Neural-network predictions (not simulated directly):

When the orthorhombic CaPdZn2Si(1 0 0) surface [Imm2] is calculated with ML-RPBE, the adsorption energy of O by RPBE is -1.32 eV.